Estimates from a network trained on simulations

ML-DFT-r2SCAN run on Sr2Lu5Th5O18I3 [Cmcm] finished: bulk modulus B = 64 GPa